{"compound": "monoclinic yttrium nickel carbide (Y4Ni3C5)", "space_group": "C2/m, monoclinic", "method": "ML-r²SCAN", "solar-weighted absorptance of an optically thick sample [%]": 51}
{"compound": "Th8Si9Ag2Pd8", "space_group": "Cmm2", "method": "ML-r²SCAN", "elastic constant C66 [GPa]": 59}